Estimates for ideal, clean interfaces

With ML-r2SCAN+rVV10, we obtain for the CoPt(001) (P4/mmm)/Ag2BaS2(0001) (P-3m1) interface (remark: this method failed a lab check: work of separation) a work of separation per unit area of 1.61 J/m².
Calculations on the BeO(10-10) (P63mc)/RbSmSe2(0001) (R-3m) interface with ML-r2SCAN+rVV10 yield a work of separation per unit area of 0.24 J/m².